Surrogate-model predictions

| compound | system | functional | binding energy for Pd_Si(-2) + v_C(0) → Pd_Si–v_C(-2) [eV] |
|---|---|---|---|
| 4H-SiC | Pd_Si-V_C complex | estimated HSE06 | 2.68 |